formula; theory; interfacial energy per unit area (γ_int) [J m⁻²]
CdS(0001) covered by LaIr2; ML-r2SCAN meta-GGA; -0.74
c-BN(110) covered by TiP; ML-r2SCAN meta-GGA; 3.41
β-Ga2O3(100) covered by RhTe2; ML-r2SCAN meta-GGA; 1.24
IrGe on 4H-SiC(0001); ML-r2SCAN meta-GGA; 1.24
Ga2AsSb(110) covered by CoSi; ML-r2SCAN meta-GGA; 1.56
6H-SiC(000-1) covered by ScRe2; ML-r2SCAN meta-GGA; 0.94
N-terminated diamond(100) covered by VH2; ML-r2SCAN meta-GGA; 2.24
ScGa on InGaAs2(110); ML-r2SCAN meta-GGA; -0.33
AlN(10-10) covered by YPb2; ML-r2SCAN meta-GGA; 1.27
CdTe(001) covered by Er3Si5; ML-r2SCAN meta-GGA; -0.01
Si(111) covered by Mg3La, with interfacial Sb; ML-r2SCAN meta-GGA; -0.18
Zr6FeAl2 on GaN(10-10); ML-r2SCAN meta-GGA; -0.17
O-terminated diamond(100) covered by ZrBi; ML-r2SCAN meta-GGA; -4.64
SiGe(100) covered by Er5Ga3; ML-r2SCAN meta-GGA; -0.65
GaP(100) covered by MoNi3; ML-r2SCAN meta-GGA; 0.56
BAs(001) covered by Cu; ML-r2SCAN meta-GGA; 1.14
GaN(000-1) covered by TiCu2Al; ML-r2SCAN meta-GGA; 0.63
InP(100) covered by Ru2B3; ML-r2SCAN meta-GGA; 1.13
Ge(111) covered by Zr2Ga; ML-r2SCAN meta-GGA; -0.25
GaAs(110) covered by MgAg; ML-r2SCAN meta-GGA; 0.51
N-terminated diamond(110) covered by FeB4; ML-r2SCAN meta-GGA; 5.07
Si(110) covered by YAu; ML-r2SCAN meta-GGA; 0.38
PdTe on Si(001); ML-r2SCAN meta-GGA; 0.38
GaN(10-10) covered by AuCu3; ML-r2SCAN meta-GGA; 1.73
Si(110) covered by WNi4; ML-r2SCAN meta-GGA; -0.56
GaN(000-1) covered by OsB2; ML-r2SCAN meta-GGA; 2.10
SiGe(110) covered by V3Pd; ML-r2SCAN meta-GGA; 0.25
AlSb(110) covered by Mo2C; ML-r2SCAN meta-GGA; 1.45
Cd2SeTe(001) covered by NiSi2; ML-r2SCAN meta-GGA; 0.99
β-Ga2O3(001) covered by YH2; ML-r2SCAN meta-GGA; -3.31
LaIr5 on ZnS(110); ML-r2SCAN meta-GGA; -0.52
PdGe on InGaAs2(001); ML-r2SCAN meta-GGA; 0.78